Wherever a method is named below, the value is a machine-learned estimate of what it would give, not a calculation or measurement. Some random noise has been added.

As for the Ta(110)/rock salt-type ZrN(001) stack with N at 10.5 atoms per nm² between the layers (remark: not checked against measurements), the work of separation after relaxation with surrogate r2SCAN comes out at 1.8 J/m2.
[surrogate HSE06] The defect-pair binding energy for substitutional Mn on the Ti site in the first coordination shell of one Mn atom in an interstitial position in rutile TiO2 (remark: all defects neutral) is 3.5 eV.
Note on the ZrPt3/Ge(110) interface with Ga occupying one Ge site (remark: an idealized interface): segregation energy (minimum dopant energy over interface sites minus its energy within the semiconductor) with surrogate r2SCAN is -0.86 eV.
The surrogate HSE06 functional places the defect binding energy (pair and separate parts all uncharged, positive means bound) for Mn at an interstitial site paired with W at an interstitial site at nearest-neighbour distance in wurtzite AlN at 1.6 eV.
If you need the defect-pair binding energy (all species neutral, positive for attraction) for the C vacancy adjacent to Sb occupying one C site in 4H-SiC, surrogate HSE06 gives 2.04 eV.
The surrogate r2SCAN+rVV10 data give the relaxed interfacial work of separation for Ru(0001) bonded to MoO2(100) (tugarinovite structure) with 11.0 atoms/nm² of Si in between (remark: this method has passed no lab check, and failed one on pairs that react) as 2.47 J/m2.
For the pair binding energy (neutral charge states, negative if unbound) for the V_O defect with the Co_Al substitutional defect as its nearest neighbour in θ-Al2O3, the surrogate HSE06 value is 1.1 eV.
The attachment energy (one extra neutral interstitial joining a neutral cluster, positive if bound) obtained with surrogate HSE06 for a single Zn interstitial bound to the Ga4V cluster in silicon is 2.7 eV.
In surrogate r2SCAN, the segregation energy (negative when the best interface site is more stable than a site inside the semiconductor) associated with a single In atom replacing Si located at the Si(001)/Sr (fcc) boundary (remark: an idealized interface) is -1.48 eV.
